# Estimates from a network trained on simulations for materials that may not exist

1. Ta<sub>0.07</sub>Te<sub>0.49</sub>Se<sub>0.44</sub> glass: ML-r2SCAN+rVV10 (remark: a learned potential made the glass) formation energy -0.03 eV/atom
2. Cd<sub>2</sub>PaPuO<sub>8</sub> (space group #65): ML-r2SCANh (remark: without LO-TO splitting) highest zone-center phonon 785 cm⁻¹
3. CsYbTlCdF<sub>6</sub> (space group #1): ML-r²SCAN formation energy -2.94 eV per atom
4. orthorhombic SrZnO<sub>2</sub>(100) grown on monoclinic YNbO<sub>4</sub>(22-1): ML-r2SCAN+rVV10 with HSE06 band edges valence offset (film less substrate) 1.44 eV
5. Np<sub>2</sub>I<sub>2</sub>Br<sub>6</sub>O (space group #35), 300 K: ML-r2SCAN+rVV10 isotopically pure lattice thermal conductivity 0.57 W/(m K)
6. Ca<sub>3</sub>ZnSb<sub>2</sub>O<sub>9</sub> (space group #164), 300 K: ML-r²SCAN isotopically pure lattice thermal conductivity 3.12 W/(m K)
7. Cs6Rb9ScBi2Se12 (space group C2/m): ML-r2SCAN+rVV10 hole mass 12.5 m_e
8. silicon aluminum tantalum yttrium oxynitride glass (Al/(Si+Al+Ta+Y) = 0.33, Ta/(Si+Al+Ta+Y) = 0.1, Y/(Si+Al+Ta+Y) = 0.09, N/(N+O) = 0.2): an ML model of a learned potential density 3.53 g/cm³
9. tetragonal In(101) contact to orthorhombic BaI<sub>2</sub>(100): ML-r2SCAN+rVV10 with HSE06 band edges (remark: this method failed a lab check) electron barrier 1.26 eV
10. Zn2Ge2SbAs3 (space group C2): ML-r²SCAN formation energy -0.15 eV per atom
11. MgSe/In<sub>0.8125</sub>Ga<sub>0.1875</sub>As<sub>0.625</sub>P<sub>0.375</sub> interface, coherently strained to (110)-oriented InAs: ML-HSE06 + SOC (remark: this method failed a lab check) hole barrier from the first layer into the second -1.67 eV
12. La<sub>3</sub>Mn<sub>3</sub>ZnSi<sub>3</sub>Pd<sub>3</sub> (space group #194): ML-r²SCAN phonon-limited resistivity at 300 K 100 μΩ cm